Crystal	Functional	Remark	Ideal work of separation [J/m²]
Fm-3m GeTe(100) on Fm-3m KCl(100)	ML-r2SCAN+rVV10	this method failed a lab check	0.3
CuAl(001) deposited on tetragonal YSi2(101)	ML-r2SCAN+rVV10	this method failed a lab check	2.5
ScCl3(0001) deposited on LiF(100)	ML-r2SCAN+rVV10	this method failed a lab check	0.2
F-43m ZnTe(110) on Pmc21 AlGaN2(010) [wurtzite (10-10)]	ML-r2SCAN+rVV10	this method failed a lab check	0.9
Ta2O5(100) deposited on AgGaTe2(110)	ML-r2SCAN+rVV10	this method failed a lab check	0.4
Ibam Na3AgO2(001) on I4/mcm Mo5Ge3(101), fit 2	ML-r2SCAN+rVV10	this method failed a lab check	1.9
TiRe(110) deposited on tetragonal SiS2(001)	ML-r2SCAN+rVV10	this method failed a lab check	2.6
Fm-3m CdO(100) on P42/mnm SnO2(110)	ML-r2SCAN+rVV10	this method failed a lab check	1.3